README: all listed values are machine-learned estimates of what the stated method would give and should not be cited as calculations or measurements. Some random noise has been added.

Surrogate HSE06 binding energy E_b (energy cost of separating the pair) for neutral defects for the (Ta_Hf–Li_i) defect complex in HfO2 (hafnium oxide) (Pca2_1, orthorhombic): 1.2 eV.
Surrogate r²SCAN interfacial work of separation (both surfaces relaxed, impurity retained by the one that binds it more strongly) for Nb(110) in contact with rutile-structured MgF₂(101) across an interface containing chlorine at 1 monolayer coverage (remark: not checked against measurements): 0.2 J/m^2.
Note on rhenium occupying one W site immediately neighbouring an added oxygen atom on top of the layer in 1L WSe₂ (remark: all defects neutral): pairwise binding energy with surrogate HSE06 is about 0.78 eV.
The surrogate HSE06 prediction for the binding energy E_b (positive = bound) for neutral defects of the silver–boron complex (Ag_Ge–B_i) in zincblende Si0.5Ge0.5 (F-43m, cubic, ordered arrangement of the alloy atoms) is 3.3 eV.
For the Sb(0001)/Ta-ended ε-Fe2N-structured Ta₂N(101̄1) interface after the addition of 5.6e14 sulfur atoms per square centimetre (remark: not checked against measurements), surrogate r²SCAN gives the relaxed adhesion energy (work per area to split the interface, minimized over which surface keeps the impurity) as 0.0 J/m^2.
In the case of Sb on Ge's site next to Sn on Si's site in zinc-blende SiGe (F-43m, an ordered alloy), the binding energy E$_b$ for neutral defects (positive means attraction) from surrogate HSE06 is 0.4 eV.
Note that the surrogate HSE06 total association energy (energy released when the vacancy and all dopants come together, all species neutral) for the dopant-decorated vacancy Ga2C2V in elemental silicon-I is about 3.65 eV.
The surrogate HSE06 value of the Eb (neutral defects, positive = bound) for Br on Ge's site next to Mn on Ge's site in diamond-cubic Ge (Fd-3m) is 1.6 eV.
The surrogate r²SCAN interfacial segregation energy for interstitial silver at the junction of Zr₅Si₃ and Si(111) (remark: an idealized interface) is -1.61 eV.
As for a complex of an interstitial W atom and Zr incorporated on the Ga sublattice in zinc-blende GaP, the E$_b$ (neutral pair from neutral constituents, positive = bound) with surrogate HSE06 comes out at about 1.4 eV.
In surrogate r2SCAN+rVV10, the relaxed separation energy per unit area associated with a layer of In(101) on a substrate of Nb-ended 211 MAX-structured Nb₂AlC(0001) with boron at a dose of 8.0e14 cm^-2 sandwiched between them (remark: this method has passed no lab check, and failed one on pairs that react) is 2.4 J/m^2.
Surrogate r²SCAN dopant segregation energy (best interface site relative to the semiconductor interior, negative if the interface is preferred) for a substitutional nitrogen atom located at the Ge(100)/TiSi₂ boundary (remark: an idealized interface): about -2.1 eV.
If surrogate r2SCAN+rVV10 is used for the Ag(001)/tugarinovite-structured MoO₂(100) junction incorporating hydrogen at a coverage of 1.05 ML (remark: this method has passed no lab check, and failed one on pairs that react), the resulting work of separation after relaxation is about 1.0 J/m^2.
The surrogate r²SCAN prediction for the interface segregation energy (lowest-energy interface site minus semiconductor bulk site) of an extra oxygen atom between lattice sites at the Si(111) face beneath a layer of Li (bcc) (remark: an idealized interface) is -2.5 eV.
In this work, the Eb (positive = bound) for neutral defects for Ta_{Ge}-F_{Ge} in diamond-cubic Ge at the surrogate HSE06 level is about 2.11 eV.
The surrogate HSE06 binding energy (positive if they attract) (between neutral defects) for the In vacancy paired with Mn in an interstitial position in CuAu-I ordered InGaAs2 (alloy in an ordered configuration) is 3.42 eV.
Estimated interstitial trapping energy for Ge (germanium) containing ruthenium at an interstitial site attached to the Sb3V complex (remark: all defects neutral) (surrogate HSE06): 2.2 eV.
